Machine-learning estimates, not calculations

{"formula": "HfO2", "sg": "Pca21", "case": "Cd on Hf's site next to La on Hf's site", "xc": "ML-predicted DFT-HSE06", "remark": "shallow levels aren't counted", "ε(0/−) − E_v [eV]": 0.9}
{"formula": "sapphire (aluminium oxide)", "case": "Be–Fe complex (Be_Al–Fe_Al)", "xc": "ML-predicted DFT-HSE06", "remark": "shallow levels aren't counted", "ε(3+/2+) − E_v [eV]": 0.04}